| Compound | Symmetry | Case | Functional | Remark | Result |
|---|---|---|---|---|---|
| orthorhombic Ni2Sb2O7 | Pnnm | (100) surface | ML-r2SCAN | - | ionization energy 6.74 eV |
| Ni3TiSb2(SO4)6 | R3 | - | ML-HSE06 | - | estimated band gap 3.63 eV |
| rhombohedral Sc3BiO6 | R-3 | Bi–Sc antisite pair, charge: 0 | ML-r2SCAN | - | energy to exchange two nearby atoms 1.08 eV |
| Rb2Li4VSbS8 | P-42m | - | ML-r2SCAN+rVV10 | - | bulk modulus 23.3 GPa |
| non-crystalline Al0.58Sr0.42O1.29 | - | - | ML-r2SCAN+rVV10 | a learned potential made the glass | Young's modulus 81 GPa |
| Ta7Ge8O28(AsO4) | Fmm2 | - | ML-r2SCAN | - | formation energy -2.31 eV/atom |
| orthorhombic SrMg3In | Pmma | (111) surface | ML-r2SCAN | - | work function 3.27 eV |
| amorphous Fe63Mg29Sr8 oxide | - | - | ML-r2SCAN+rVV10 | a learned potential made the glass | formation energy -2.39 eV/atom |
| cubic Y4InS3 | Pm-3m | - | ML-r2SCAN | - | phonon-limited resistivity at 300 K 28.6 μΩ cm |
| non-crystalline hafnium silicon oxynitride (Si/(Hf+Si) = 0.39, N/(N+O) = 0.27) | - | - | ML-r2SCAN with HSE06's shift | a learned potential made the glass; this method failed a lab check | estimated Tauc gap 4.18 eV |
| orthorhombic Ba2GeS4 | Pnma | (110) surface | ML-r2SCAN | - | ionization energy 5.34 eV |
| orthorhombic Cu6Ge3Sb10H3 | Cmcm | (170) surface | ML-r2SCAN+rVV10 | - | work function 4.62 eV |
| WZnSi | P3212 | - | ML-LDA | - | bulk modulus 210 GPa |
| non-crystalline silicon magnesium oxynitride (Mg/(Si+Mg) = 0.21, N/(N+O) = 0.24) | - | - | ML-HSE06 | a learned potential made the glass | estimated gap with tail states 4.60 eV |
| amorphous Al49Si29Sc22 oxide | - | - | an ML model of a learned potential | - | density 2.87 g/cm³ |
| non-crystalline Al0.66Bi0.27Zn0.07O1.465 | - | - | ML-r2SCAN+rVV10 | a learned potential made the glass | density 5.30 g/cm³ |
| non-crystalline Hf0.52Si0.3Zr0.18O2 | - | - | ML-r2SCAN | a learned potential made the glass | static dielectric constant 13.7 |
| Fm-3m Ni(111) on I4/mmm Ca4P2O(001) | - | - | ML-r2SCAN+rVV10 with HSE06 band edges | this method failed a lab check | electron barrier 0.29 eV |
| Ni3Ta on amorphous HfO2 | - | - | ML-r2SCAN | a learned potential made the glass; this method failed a lab check | effective work function 4.10 eV |
| cubic AgSbF6 (110) covered by tetragonal Bi2O2Se (103) | - | - | ML-r2SCAN+rVV10 with HSE06 band edges | - | valence offset (film less substrate) 1.67 eV |
| Cu (001)/HfGeO4 (112) (scheelite type) interface | - | - | ML-r2SCAN+rVV10 | this method failed a lab check | work of separation 1.70 J/m² |
| Ba2Y2S5 | I4/mmm | (112) surface | ML-r2SCAN | - | surface energy 0.52 J/m2 |
| monoclinic PdAl | C2/m | (31-1) surface | ML-r2SCAN | - | surface energy 1.53 J/m2 |
| orthorhombic HfV2Zn2Cd10O19 | Amm2 | - | ML-HSE06 | - | estimated band gap 2.40 eV |
| trigonal Y4CoSn | P3m1 | - | ML-r2SCAN | - | estimated band gap 0.00 eV |
| two-layer LaOsS4 slab | - | - | ML-r2SCAN+rVV10 | this method failed a lab check | work of separation 0.407 J/m² |
| monoclinic Na2Ca(SeO4)2·F2O | P21/m | - | ML-r2SCAN | - | static dielectric constant 6.02 |
| NiBaO2 | R-3m | (02-21) surface | an ML model of the study of adsorption in HSE06 (starting from r2SCAN's structures) | - | adsorption energy of O by HSE06 1.93 eV |
| bilayer CuTe2Br | - | - | ML-r2SCAN+rVV10 | this method failed a lab check | work of separation 0.314 J/m² |
| cubic Au | P4132 | (110) surface | ML-r2SCAN | - | work function 5.10 eV |
| monoclinic CeP2 | P21/c | - | ML-r2SCAN | - | shear modulus 51 GPa |
| Li2Mg3SnP4 | P-3m1 | (10-13) surface | ML-r2SCAN+rVV10 | - | ionization energy 4.22 eV |